Formula & Symmetry & Case & Theory & Remark & Result \\
\hline
orthorhombic HgMg$_2$SeS$_2$ & Cmc2$_1$ & V$_{Hg}$ defect & ML-HSE & further charges may be stable & acceptor ionization energy (0/-) 1.19 eV \\
triclinic C$_{14}$H$_{18}$Br$_2$F$_2$O$_2$ & P$\bar{1}$ & - & ML-r2SCAN+rVV10 & - & effective mass of holes 7.8 m₀ \\
amorphous Ge22Te39Se39 & - & - & ML-r2SCAN+rVV10 & a learned potential made the glass & mass density (ρ) 4.82 g cm⁻³ \\
β-Al$_x$In$_{1-x}$GaO$_3$ (x = 0.75)/β-(Al$_x$In$_{1-x}$)$_2$O$_3$ (x = 0.75) heterostructure (substrate: β-Al$_{1.5}$In$_{0.25}$Ga$_{0.25}$O$_3$(001)) & - & - & an ML model of a dielectric-dependent hybrid + SOC & this method failed a lab check & valence band offset of β-Al$_{0.75}$In$_{0.25}$GaO$_3$ with respect to β-Al$_{1.5}$In$_{0.5}$O$_3$ 0.19 eV \\
Al10Ge2As6Se11 & P-3m1 & - & ML-r2SCAN+rVV10 & - & predicted VBM–CBM gap 0.53 eV \\
1L-GeS/IrO$_2$(110) interface & - & - & ML-r2SCAN+rVV10 with HSE06 band edges & this method failed a lab check & Schottky barrier to the conduction band 1.40 eV \\
PtSb2 & Pa-3 & Ge on Sb's site & ML-r2SCAN with HSE06 band edges & further charges may be stable & acceptor ionization energy (0/-) 0.00 eV \\
amorphous Hf72Mg13Fe12Ti3 oxide & - & - & ML-r2SCAN with HSE06's shift & a learned potential made the glass; this method failed a lab check & predicted E$_g$ (Tauc) 4.45 eV \\
Ta7Fe3Sn7Ge7Os14 & I4/mmm & - & ML-r²SCAN & - & predicted VBM–CBM gap 0.00 eV \\
β-AlGaO3/β-Al0.5In0.5GaO3 on β-AlGaO3(−201) & - & - & an ML model of a dielectric-dependent hybrid + SOC & this method failed a lab check & conduction band offset of β-Al$_{0.5}$In$_{0.5}$GaO$_3$ with respect to β-AlGaO$_3$ -0.90 eV \\
melt-quenched amorphous Al$_2$O$_3$–Sc$_2$O$_3$ (67 mol% Al$_2$O$_3$, 33 mol% Sc$_2$O$_3$) & - & - & an ML model of a learned potential & - & mass density (ρ) 3.27 g cm⁻³ \\
rhombohedral zirconium scandium carbide Zr$_5$Sc$_2$C$_3$ & R$\bar{3}$m & V$_{Sc}$[0] defect, Sc-rich regime & ML-r²SCAN & - & formation enthalpy 3.17 eV \\
Ti4SiN3 & Pm-3m & Si and N on each other's sites, charge: 0 & ML-r²SCAN & - & swap energy ΔE$_{swap}$ for two nearby atoms 4.10 eV \\
ScCo4Zn & F-43m & (110) surface & ML-r²SCAN & - & specific surface energy 2.07 J/m² \\
melt-quenched amorphous (Al$_2$O$_3$)$_{0.755}$(B$_2$O$_3$)$_{0.206}$(CaO)$_{0.039}$ & - & - & ML-r²SCAN & a learned potential made the glass & static relative permittivity ε$_r$ 7.6 \\
largely disordered Ni$_3$Hf on an Al$_2$O$_3$ substrate, with 7 O/nm² at the interface & - & - & ML-r²SCAN & a learned potential made the glass & work of separation W$_{sep}$ without relaxation 3.13 J/m² \\